| Formula | Space group | System | Theory | Remark | (0/−1) level's depth below the conduction band minimum [eV] |
|---|---|---|---|---|---|
| Mg6SeS5 | C2/m | Cr on Mg's site | ML-r2SCAN with HSE06 band edges | further charges may be stable | 0.50 |